ML estimates for real and hypothetical materials (not first-principles results)

formula & space group & functional & abs(d_h) [pC/N] \\
\hline
Mg2Al3Ge2TeH3 & P3m1 & ML-DFT-r2SCAN & 4.57 \\
triclinic FeEr4La2B4S6O10 & No. 1 & ML-r²SCAN and HSE06 & 2.13 \\
tetragonal ZnCdSi2P4 & No. 82 & ML-DFT-r2SCAN & 0.00 \\
HfTi2S6 & Cm & ML-DFT-r2SCAN & 4.06 \\
orthorhombic CrNb3Y3Ca10N16 & No. 31 & ML-DFT-r2SCAN & 4.39 \\
Cs3Ba2SrCr3Sb3O18 & Pc & ML-r²SCAN+U and HSE06 & 3.22 \\
tetragonal NbZrAlO6 & No. 102 & ML-DFT-r2SCAN & 1.81 \\
tetragonal Cd3K6TeAs4P2 & No. 82 & ML-DFT-r2SCAN & 0.49 \\